# Values estimated by a neural network for real and hypothetical materials (not first-principles results)

(101) BiLiFr₂O₃ surface (Pnma, No. 62); ML-r2SCAN; E_vac − E_VBM: 3.51 eV
(001) InCd₆Sb₄I₃ surface (I4̄m2, No. 119); ML-r²SCAN+rVV10; E_vac − E_VBM: 5.31 eV
(112̄0) AlInSi₂S₆ surface (R3, No. 146); ML-r2SCAN; E_vac − E_VBM: 6.11 eV
(112̄) LaInP₂O₈ surface (C2/m, No. 12); ML-r2SCAN; E_vac − E_VBM: 7.42 eV
(111) NH₄In₄Br₅ surface (P4̄, No. 81); ML-r²SCAN+rVV10; E_vac − E_VBM: 5.64 eV
(100) S₃AsBi surface (C2/m, No. 12); ML-r2SCAN; E_vac − E_VBM: 5.61 eV
(101̄1) Ca₂KAtO₆ surface (R3̄, No. 148); ML-r2SCAN; E_vac − E_VBM: 4.55 eV
(11̄0) SnTiSc₂O₆ surface (P1̄, No. 2); ML-r2SCAN; E_vac − E_VBM: 5.44 eV
(111) Zn₆Hf₃C₂O₁₆ surface (Fm3̄m, No. 225); ML-r²SCAN+rVV10; E_vac − E_VBM: 6.52 eV
CaSe3 (P-421m), (101) surface; ML-r2SCAN; E_vac − E_VBM: 5.26 eV
(100) InHg₂KS₄ surface (I222, No. 23); ML-r²SCAN+rVV10; E_vac − E_VBM: 6.32 eV
(010) Zn₅Si₉Sb₃P₇ surface (Cc, No. 9); ML-r2SCAN; E_vac − E_VBM: 5.10 eV